Estimates, from a fitted model

# ML-estimated band-gap energy [electronvolts]; ML-estimated low-frequency dielectric constant; ML-estimated formation enthalpy per atom [eV atom⁻¹]; ML-estimated thermal conductivity [W/(m K)]; ML-estimated Debye temperature θ_D [K]
Al0.7Ga0.3P = 2.4, 10, -0.71, 27, 491
CuCsI3 = 1.5, 9, -0.9, 0.41, 107
Co0.99Ni0.01As2O4 = 2.9, 8, -1.4, 2.6, 297
CuN = 1.5, 9, 0.50, 14, 313
Co0.6Ni2.4S4Br2O10 = 3.2, 5.7, -1.2, 3.0, 296
Na0.97Li0.03AsSe2 = 1.7, 16, -0.61, 0.9, 189
AgTaRb2O4 = 3.3, 8, -2.1, 1.1, 197
Cd2O3 = 2.4, 11, -0.9, 4.9, 323
Ag3PSeO15 = 2.1, 5.3, -0.47, 2.5, 196
Sn2Sb2O7 = 3.3, 18, -1.7, 3.7, 385
KGa0.2Sc0.8S2 [R-3m] = 2.7, 13, -1.9, 2.0, 345
BiNi0.03Fe0.97O3 = 2.3, 41, -1.5, 3.3, 307
La0.95Y0.05N0.94 = 1.4, 100, -1.6, 3.5, 360
CuMg3K2Te5 = 2.0, 10, -1.0, 0.9, 172
LiCu3Ti0.8Zr0.2Se4 = 1.8, 9, -0.79, 1.7, 239
BaCaHCl3 = 5.9, 8, -2.3, 1.5, 254
Re2Y2O7 = 0.8, 17, -2.7, 4.0, 488
Bi0.8Gd1.2O3 = 3.1, 21, -2.8, 1.7, 297
Co4SiN4 = 1.4, 14, -0.34, 10, 569
HgAl0.9Ga1.1O4 = 3.3, 10, -2.1, 3.2, 346
NiLa2Se4O12 = 4.1, 10, -1.8, 1.7, 311
GaRbSe4 = 2.1, 9, -0.76, 0.78, 168
CuH2C2N4 [#58] = 2.9, 4.7, 0.22, 3.1, 295
KCuEuS1.92Se0.08 = 1.7, 10, -1.5, 1.6, 243
PSe0.6S0.4 = 2.4, 7.9, -0.18, 1.9, 184
SnCu2SrSe2S2 = 1.8, 12, -0.9, 0.9, 245
Ga3ClO4 = 4.7, 9, -2.1, 6.1, 425
BaNd2Sn3O10 = 4.0, 17, -2.8, 2.8, 473
YCsSiSe4 = 2.7, 10, -1.5, 0.9, 173
Sm4GeI1.8Cl4.2 [#15] = 0.9, 12, -2.0, 0.67, 192
RbIn0.62W1.38O6 [Fd-3m] = 4.3, 7.9, -2.2, 1.7, 251
Ga2HgS3.2Se0.8 = 2.6, 11, -0.71, 1.3, 238